Estimates for ideal, clean interfaces

Crystal	Functional	Remark	W$_{sep}$ [J/m²]
Pt$_2$Ge$_3$(201) on FeF$_2$(110)	ML-estimated r²SCAN+rVV10	this method failed a lab check: work of separation	0.97
Tl(10$\bar{1}$1) on Au(100)	ML-estimated r²SCAN+rVV10	-	1.74
fcc Co(111) on SrWO$_4$(001)	ML-estimated r²SCAN+rVV10	this method failed a lab check: work of separation	0.88
Cd(0001) on Pm(0001)	ML-estimated r²SCAN+rVV10	-	1.82
BaMoO$_3$(110) on Zr$_2$InN(0001)	ML-estimated r²SCAN+rVV10	-	3
P-62m TaN(11-20) on Pnma Ni2Si(101)	ML-estimated r²SCAN+rVV10	-	2.35
V(111) on BaSe$_3$(100)	ML-estimated r²SCAN+rVV10	this method failed a lab check: work of separation	4.23
TiIr$_3$(100) on Pt$_3$Si(10$\bar{1}$)	ML-estimated r²SCAN+rVV10	-	4.49
Ni$_3$Si(100) on ScTaO$_4$(110)	ML-estimated r²SCAN+rVV10	this method failed a lab check: work of separation	1.47
SnO$_2$(100) on Bi$_2$Al$_4$O$_9$(010)	ML-estimated r²SCAN+rVV10	-	0.31
Ag$_3$Sn(001) on ZrSi(010)	ML-estimated r²SCAN+rVV10	-	1.69
hexagonal NbN(10$\bar{1}$2) on hexagonal C(0001)	ML-estimated r²SCAN+rVV10	-	1.28
P63/mmc WSe2(0001) on Fd-3m Ag2MoO4(111)	ML-estimated r²SCAN+rVV10	-	0.5
LuMg(110) on CaNb$_2$O$_6$(100)	ML-estimated r²SCAN+rVV10	this method failed a lab check: work of separation	1.5
Fm-3m Rh(110) on R-3m NaTmS2(10-14)	ML-estimated r²SCAN+rVV10	this method failed a lab check: work of separation	2.12
PdCoO$_2$(01$\bar{1}$2) on Mg(0001)	ML-estimated r²SCAN+rVV10	-	2.47